Machine-learning estimates for known or invented materials (not calculations):

strontium diphosphate (Sr₂P₂O₇) (space group C2/m) was studied in ML-r²SCAN (remark: without LO-TO splitting), where its highest zone-center phonon frequency equals 1161 cm-1. Within ML-PBEsol+U, CaCu₂O₃ (space group Cmmm) (remark: without LO-TO splitting) is found to have a highest zone-center phonon frequency of 615 cm-1. Within ML-r2SCANh, Cs₄NaNb₅O₁₅ (space group Pm) (remark: without LO-TO splitting) is found to have a highest zone-center phonon frequency of 894 cm-1. Si₃SnGe₄Se₁₆ (space group P3) was studied in ML-r2SCAN+rVV10 (remark: without LO-TO splitting), where its highest zone-center phonon frequency equals 473 cm-1.